Estimated by a model fitted to DFT

Crystal & Theory & Remark & Separation work [J/m2] \\
\hline
I4/mmm TiH$_{2}$ (101)/Cmcm BaZnOS (110) interface & estimated r²SCAN+rVV10 & this method failed a lab check: work of separation & 1.42 \\